A fitted model's guesses (not simulated directly):

amorphous Hf31Sr3.4O65.5 was studied in ML-r²SCAN (remark: a learned potential made the glass), where its static relative permittivity equals 18.
Within ML-r²SCAN, amorphous Si–Al–O–N (21.3 at.% Si, 16.7 at.% Al, 50.9 at.% O and 11.2 at.% N) (remark: a learned potential made the glass) is found to have a static relative permittivity of 6.5.
amorphous SiAsTe (atomic ratio Si:As:Te = 42:27:31) was studied in ML-r²SCAN (remark: a learned potential made the glass), where its static relative permittivity equals 13.
amorphous Si70Ni30 oxynitride with 37% N was studied in ML-r²SCAN (remark: a learned potential made the glass), where its static relative permittivity equals 7.1.
Within ML-r²SCAN, amorphous Zr–Nb–Al–O–N (19.7 at.% Zr, 13.7 at.% Nb, 1.8 at.% Al, 42.2 at.% O and 22.7 at.% N) (remark: a learned potential made the glass) is found to have a static relative permittivity of 28.
amorphous Ni37B37Mg18Hf8 oxide was studied in ML-r²SCAN (remark: a learned potential made the glass), where its static relative permittivity equals 9.
amorphous B48Al23Si15P14 oxide was studied in ML-r²SCAN (remark: a learned potential made the glass), where its static relative permittivity equals 4.1.
amorphous Te28.3Ba7.5O64.2 was studied in ML-r²SCAN (remark: a learned potential made the glass), where its static relative permittivity equals 19.
amorphous Mg19.6Sn9.4Hf6.1In5.7O59.2 was studied in ML-r²SCAN (remark: a learned potential made the glass), where its static relative permittivity equals 14.
Within ML-r²SCAN, amorphous Si92Ni8 oxide (remark: a learned potential made the glass) is found to have a static relative permittivity of 4.0.
Within ML-r²SCAN, amorphous Si75Mg17Ti8 oxide (remark: a learned potential made the glass) is found to have a static relative permittivity of 5.4.
amorphous Zr38Ti29Nb21Si12 oxide was studied in ML-r²SCAN (remark: a learned potential made the glass), where its static relative permittivity equals 21.
Within ML-r²SCAN, amorphous B–Al–Ti–O–N (15.6 at.% B, 15.6 at.% Al, 12.1 at.% Ti, 28.4 at.% O and 28.4 at.% N) (remark: a learned potential made the glass) is found to have a static relative permittivity of 12.
Within ML-r²SCAN, amorphous Si–Mg–B–O–N (19.6 at.% Si, 15 at.% Mg, 7.1 at.% B, 44.8 at.% O and 13.4 at.% N) (remark: a learned potential made the glass) is found to have a static relative permittivity of 7.0.
Within ML-r²SCAN, amorphous Hf–Al–Sc–O–N (29.6 at.% Hf, 9.2 at.% Al, 2.9 at.% Sc, 19.8 at.% O and 38.4 at.% N) (remark: a learned potential made the glass) is found to have a static relative permittivity of 22.
amorphous Ga32.3Mg9.6O58.1 was studied in ML-r²SCAN (remark: a learned potential made the glass), where its static relative permittivity equals 11.
amorphous SiBC:H (21 at.% Si, 55 at.% B, 9 at.% C and 15 at.% H, 2.343 g/cc) was studied in ML-r²SCAN (remark: a learned potential made the glass), where its static relative permittivity equals 17.
Within ML-r²SCAN, amorphous In18.6Sn10.9Te6.9O63.6 (remark: a learned potential made the glass) is found to have a static relative permittivity of 16.
amorphous Si20La9.1Mg8.7O62.3 was studied in ML-r²SCAN (remark: a learned potential made the glass), where its static relative permittivity equals 10.
Within ML-r²SCAN, amorphous Zn18.6Si11.1Sn9.9O60.5 (remark: a learned potential made the glass) is found to have a static relative permittivity of 11.
amorphous Ta23.8Ti5.6O70.6 was studied in ML-r²SCAN (remark: a learned potential made the glass), where its static relative permittivity equals 21.
Within ML-r²SCAN, amorphous Al51La23Y16Hf10 oxide (remark: a learned potential made the glass) is found to have a static relative permittivity of 15.
Within ML-r²SCAN, amorphous AsTeSe (atomic ratio As:Te:Se = 6:20:74) (remark: a learned potential made the glass) is found to have a static relative permittivity of 14.
amorphous Ni84Si16 oxide was studied in ML-r²SCAN (remark: a learned potential made the glass), where its static relative permittivity equals 10.